crystal & symmetry & method & result \\
\hline
Bi2PdS4O12 & P21/c & ML-r²SCAN & longitudinal sound speed 3.6 km/s \\
Pt2LiH6 & Fm-3m & ML-r²SCAN & cohesive energy 3.2 eV/atom \\
Si0.78125Ge0.125Sn0.09375/SiGe (Ge fraction 0.59375) heterostructure grown on Ge(001) & - & ML-HSE06 + spin-orbit coupling & estimated second layer's gap 0.7 eV \\
AuSeBr & Pnma & ML-r²SCAN + spin-orbit coupling & valence spin splitting 0.0 meV \\